Neural-network predictions for possibly hypothetical materials (not simulated directly):

Calculations on Fr2BaH4 in I4/mmm with ML-r²SCAN yield a m$_{h}$* of 0.83 m₀. With ML-r2SCAN+rVV10, we obtain for Pb2TiO6 in P321 a m$_{h}$* of 4.0 m₀. With ML-r²SCAN, we obtain for KHgSbS$_{3}$ in Cm, No. 8 a m$_{h}$* of 1.26 m₀. Calculations on Os$_{2}$OI$_{8}$ in Pc, No. 7 with ML-r2SCAN+rVV10 yield a m$_{h}$* of 1.34 m₀. Calculations on mercury(II) cyanamide in P2$_{1}$/c, No. 14 with ML-r2SCAN+rVV10 yield a m$_{h}$* of 1.23 m₀. Calculations on Sr2MgMoO6 in P21/c with ML-r2SCAN+U yield a m$_{h}$* of 3.6 m₀. With ML-r²SCAN, we obtain for Ba$_{3}$Ca$_{3}$Mo$_{2}$O$_{12}$ in Cmc2$_{1}$, No. 36 a m$_{h}$* of 8.9 m₀. With ML-r2SCAN+U, we obtain for Ag$_{32}$O$_{16}$N$_{16}$SeS$_{7}$ in P1, No. 1 a m$_{h}$* of 3.16 m₀. With ML-r2SCAN+rVV10, we obtain for C$_{12}$H$_{12}$FeN$_{10}$O$_{2}$ in Aea2, No. 41 a m$_{h}$* of 13.1 m₀. With ML-r²SCAN, we obtain for Rb$_{4}$Y$_{2}$SiF$_{14}$ in R3, No. 146 a m$_{h}$* of 35 m₀. Calculations on HfZr$_{2}$O$_{6}$ in Pca2$_{1}$, No. 29 with ML-r²SCAN yield a m$_{h}$* of 2.98 m₀. Calculations on CsMnHP$_{3}$O$_{10}$ in C2, No. 5 with ML-r2SCAN+U yield a m$_{h}$* of 4.3 m₀. With ML-r2SCAN+rVV10, we obtain for K3Ca3NpGa3Pb4S15 in R-3m a m$_{h}$* of 1.43 m₀. Calculations on BaNa$_{3}$LiSbAs in P-1, No. 2 with ML-r2SCAN+rVV10 yield a m$_{h}$* of 0.71 m₀. Calculations on K2Tl3Sb5Br30 in P63 with ML-r2SCAN+U+rVV10 yield a m$_{h}$* of 6.1 m₀. With ML-r²SCAN, we obtain for YZnTcSnF13 in P21 a m$_{h}$* of 38 m₀. Calculations on BaNd$_{2}$CuO$_{5}$ in Pnma, No. 62 with ML-r2SCAN+U yield a m$_{h}$* of 13.9 m₀. Calculations on CaMg$_{6}$MnO$_{8}$ in P4/mmm, No. 123 with ML-r2SCAN+U yield a m$_{h}$* of 2.59 m₀. Calculations on YNbN$_{2}$Se in I4mm, No. 107 with ML-r²SCAN yield a m$_{h}$* of 0.55 m₀. Calculations on ZnBe$_{2}$Te$_{3}$ in R-3, No. 148 with ML-r2SCAN+rVV10 yield a m$_{h}$* of 0.52 m₀. Calculations on Na3Y2U2In5N12 in C2/m with ML-r²SCAN yield a m$_{h}$* of 1.25 m₀. With ML-r²SCAN, we obtain for FrLi6NbBi6O15 in R-3m a m$_{h}$* of 2.23 m₀. Calculations on MgSc$_{2}$O$_{4}$ in Pbam, No. 55 with ML-r²SCAN yield a m$_{h}$* of 2.07 m₀. Calculations on Sr2BiInO6 in P21/c with ML-r²SCAN yield a m$_{h}$* of 2.58 m₀. With ML-r²SCAN, we obtain for Eu$_{4}$Mg$_{3}$H$_{14}$ in P-6m2, No. 187 a m$_{h}$* of 12.0 m₀. With ML-r²SCAN, we obtain for Gd$_{2}$YAmSO$_{5}$ in P3m1, No. 156 a m$_{h}$* of 5.3 m₀. With ML-r2SCAN+U+rVV10, we obtain for MgMn$_{5}$Cl$_{12}$ in C2/m, No. 12 a m$_{h}$* of 5.0 m₀. Calculations on Ca$_{5}$V$_{3}$O$_{13}$ in P6$_{3}$/m, No. 176 with ML-r2SCAN+rVV10 yield a m$_{h}$* of 11.3 m₀. With ML-r²SCAN, we obtain for K$_{2}$ZrSi$_{3}$O$_{9}$·H$_{2}$O in P2$_{1}$2$_{1}$2$_{1}$, No. 19 a m$_{h}$* of 14.5 m₀. With ML-r2SCAN+rVV10, we obtain for Mg$_{2}$Ti$_{2}$As$_{3}$P in C2, No. 5 a m$_{h}$* of 0.71 m₀. With ML-r2SCAN+rVV10, we obtain for Ru$_{2}$Re(NH$_{3}$)$_{10}$Br$_{10}$ in C2/m, No. 12 a m$_{h}$* of 12.9 m₀. With ML-r2SCAN+U, we obtain for TiMn6V2Si11W2O36 in R3 a m$_{h}$* of 24.0 m₀.